Predictions of a model fitted to DFT for known or invented materials

formula	symmetry	system	method	remark	result
C22H26N4Mo2Se2	P-1	-	ML-r2SCAN+rVV10	-	m$_e$* 8.6 m0
non-crystalline Si$_{0.908}$N$_{0.092}$:H (24 at.% H, density 2.211 g/cm³)	-	-	ML-r2SCAN+rVV10	a learned potential made the glass	tensile modulus 93 GPa
InAs0.625Sb0.375/AlP0.375Sb0.625 on In0.125Al0.875Sb(001)	-	-	ML-HSE06 + SOC	this method failed a lab check	E$_c$(AlP$_{0.375}$Sb$_{0.625}$) - E$_c$(InAs$_{0.625}$Sb$_{0.375}$) 0.74 eV
Ge3C2	I41/amd	(112) surface	an ML model of the study of adsorption in HSE06 (starting from r2SCAN's structures)	-	ΔE$_{ads}$(CO) at the HSE06 level -0.96 eV
monoclinic Ge1 Se3 Si1	C2/m	antimony at the selenium position	ML-r2SCAN+rVV10 with HSE06 band edges	further charges may be stable	transition level ε(0/-) measured from the VBM 0.75 eV
non-crystalline Ga–Se (71 at.% Ga and 29 at.% Se)	-	-	ML-r2SCAN+D3	a learned potential made the glass	predicted electronic gap not counting tail states 1.66 eV
a-SiO$_2$/mercury oxide/a-HfO$_2$ heterostructure with an interlayer cation sheet density of 3.6×10¹⁴ cm⁻²	-	-	ML-r²SCAN	a learned potential made the glass; this method failed a lab check; the HfO2 is largely crystalline	ΔVt -0.661 V
orthorhombic Cu2 K1 S4 Ta1(010) slab	Ama2	-	an ML model of the study of adsorption in HSE06+D4 (starting from r2SCAN's structures)	-	HSE06-D4 adsorption energy of OH 1.07 eV